Estimates, from a fitted model

Columns: ML-estimated bandgap [eV]; ML-estimated average volume per atom [Å³ per atom]; ML-estimated thermal conductivity [W/(m K)]
MgMo0.99Nb0.01O4 4.9 13.55 2.6
EuBiW₂O₈.₈₂Sb₀.₁₈ 2.9 13.98 1.5
Sr₂As₁.₉Bi₀.₁Se₅ 1.4 27.3 0.63
Cl1 Cr1 O4 Sm1 2.3 16.85 2.8
Er₂Se₀.₇O₂.₃ 3.5 15.79 5.1
Cu₀.₆₃₅Ga₀.₅₈₉Sc₀.₀₃₁Ge₀.₃₇₅S₂ 2.3 20.0 1.8
O3 Se1 Sn1 3.7 15.05 3.1
Bi2 S2 Se3 Sn2 0.62 26.6 0.69
Pr₀.₅Ce₀.₅TeBr 1.4 31.1 0.77
B6 Be2 Ca2 O13 7.7 9.34 5.1
GaP₀.₂₁Sb₀.₇₉ 0.9 26.5 7.4
Ca3 P4 S16 Tb2 (Pbcn, No. 60) 3.0 22.8 1.1
RbAg₁.₇₅Cu₀.₂₅TeS₆ 1.9 25.3 0.44
K0.1Cs0.9Ba2Nb3O10 3.3 15.32 1.5
Ag2 Ba1 Se4 Si1 (P3₂21, No. 154) 1.9 26.0 0.45
Sb2 Se8 Si1 Sr3 1.4 27.8 0.49